Machine-learning estimates for materials that may not exist (not simulated directly)

[ML-r2SCAN] Ta (Im-3m), single iron impurity atom: dissolution energy from the elemental solute = 0.4 eV